ML-hybrid DFT (HSE06) gives Ba3Hf2PoO9 in P-3m1 an estimated bandgap of 3.94 eV. ML-r2SCAN+rVV10 with HSE06 band edges gives Li$_{Cd}$ in ordered Mg$_{0.25}$Cd$_{0.25}$Zn$_{0.5}$Te in I-42m (growth conditions most conducive to defect formation) (remark: further charges may be stable) an energy of defect formation with the Fermi level at the gap centre of 0.00 eV. ML-r2SCAN+rVV10 predicts that amorphous As$_{38}$Te$_{58}$Se$_{4}$ (remark: a learned potential made the glass) has a per-atom formation energy of 0.11 eV/atom. ML-r2SCAN+rVV10 with HSE06 band edges predicts that SnO$_{2}$(100)/cubic PbTiO$_{3}$(110) has a VBO (SnO$_{2}$ − PbTiO$_{3}$) of -1.22 eV. ML-hybrid DFT (HSE06) gives C$_{5}$H$_{6}$N$_{2}$NiO$_{6}$ in P-1 a high-frequency dielectric constant of 2.77. ML-r2SCAN+rVV10 predicts that TiRuFeZn in F-43m has a shear modulus G of 53 GPa. ML-hybrid DFT (HSE06) predicts that amorphous Al41Se38Mg21 oxynitride with 15% N (remark: a learned potential made the glass) has an estimated E$_{g}$ including tail states of 4.02 eV. ML-DFT (r2SCAN) predicts that Mg2BiRuAs2 in Ibam has a Drude plasma energy ħΩ_p of 2.92 eV. ML-r2SCAN+rVV10 with HSE06 band edges gives Pt(111) on NaTaO3(120) (orthorhombic perovskite structure) an n-SBH of 1.06 eV. ML-DFT (r2SCAN) gives PbAg$_{2}$O$_{2}$ in P-3m1 a formation energy per atom of -0.54 eV/atom. ML-DFT (r2SCAN) predicts that MgHfRuPt in F-43m has a formation energy per atom of -0.82 eV/atom. ML-r2SCAN+rVV10 predicts that amorphous Ge43As34Se23 (remark: a learned potential made the glass) has a Young's modulus of elasticity of 41.2 GPa. ML-r2SCAN+rVV10 with HSE06 band edges gives a MnSb(10-11)/cubic ZnS(110) Schottky contact (remark: this method failed a lab check) an n-SBH of 1.38 eV. ML-DFT (r2SCAN) gives La$_{6}$MnCu$_{2}$ in P-62m a formation energy per atom of 0.00 eV/atom. ML-DFT (r2SCAN) predicts that Rh in the Al matrix (T = 450 K) has a segregation free energy at grain boundaries (ΔF$_{seg}$) of -0.52 eV. ML-r2SCAN+D4 predicts that a RbFeO$_{2}$(011) slab in Pna2$_{1}$ has an E$_{vac}$ − E$_{VBM}$ of 3.14 eV. ML-r2SCAN+rVV10 gives the (010) surface of IrI3 (iridium triiodide) in Pnma an E$_{vac}$ − E$_{VBM}$ of 5.66 eV. ML-DFT (r2SCAN) predicts that CaLaSi$_{2}$ in Pmmn has a Drude plasma energy ħΩ_p of 2.45 eV. ML-r2SCAN with HSE06 band edges predicts that Br$_{S}$ in CdGa$_{4}$S$_{7}$ in C2 (remark: further charges may be stable) has a charge-state transition level (0/+1) referenced to the VBM of 2.63 eV. ML-r2SCAN with hybrid band edges gives a Hf$_{0.9}$Sc$_{0.1}$O$_{1.95}$ gate dielectric on 4H-SiC (remark: a learned potential made the glass; this method failed a lab check) an electron tunneling barrier of 0.86 eV. ML-r2SCAN+rVV10 with HSE06 band edges predicts that S vacancy in Cu2Sc2Te3S in C2 (in the growth that favours it most) (remark: further charges may be stable) has an energy of defect formation with the Fermi level at the gap centre of 2.63 eV. an ML model of the study of a defect (r2SCAN, against HSE06's band edges) predicts that Y on N's site in Zr3WN6 in Iba2 (remark: further charges may be stable) has a defect formation energy E$_{f}$ (E$_{F}$ at midgap, most favorable chemical potentials) of 3.79 eV. ML-DFT (r2SCAN) predicts that a neutral Dy vacancy in Dy2Mo2GeSi3 in Amm2 (Dy-rich) has a formation enthalpy of 4.05 eV. ML-r2SCAN and r2SCAN+rVV10 predicts that InBi$_{2}$O$_{4}$Cl in C2/m has a high-frequency dielectric constant of 5.14. ML-DFT (r2SCAN) gives amorphous Si58Al31Sc11 oxynitride with 24% N (remark: a learned potential made the glass) an estimated E$_{g}$ including tail states of 3.29 eV. ML-DFT (r2SCAN) predicts that Au and Sb on each other's sites in AuSb in Cmcm (charge: 0) has a formation energy of a close antisite pair of 0.94 eV. ML-r2SCAN+rVV10 with HSE06 band edges gives a Cu(100)/Ba$_{3}$V$_{2}$O$_{8}$(01-12) Schottky contact, lattice match 3 (remark: this method failed a lab check) an n-SBH of 1.21 eV. ML-r2SCAN+rVV10 gives amorphous Au44In43Mg9Hf4 oxide (remark: a learned potential made the glass) a per-atom formation energy of -1.62 eV/atom. ML-DFT (r2SCAN) predicts that the (0001) surface of La6Y5Hf3Fe8As4P12 in P3m1 has an E$_{vac}$ − E$_{F}$ of 3.52 eV. ML-DFT (r2SCAN) gives KTiHF6 in P1 (at 300 K) a lattice thermal conductivity without isotope scattering of 0.83 W m-1 K-1. ML-r2SCAN+rVV10 with HSE06 band edges gives Imm2 Cu2GeTe3(010) on R-3m SnSb2Te4(0001) (remark: this method failed a lab check) an n-SBH of 0.01 eV. ML-DFT (r2SCAN) predicts that amorphous 37In$_{2}$O$_{3}$–35.6MgO–16.4WO$_{3}$–11GeO$_{2}$ (mol%) (remark: a learned potential made the glass) has a zero-frequency dielectric constant of 14.8.